Estimates, from a fitted model

One useful number: BiH6SI2Cl9O has an ML-estimated volume per atom of 23 Å³/atom.

One useful number: Si₂Ni₂Pt₃F₂₄ has an ML-estimated Debye characteristic temperature of 300 K.